At the ML-r2SCAN meta-GGA level, the Li4In8Nb3VN16 (10-1) surface (P21) shows an ionization potential of 4.81 eV.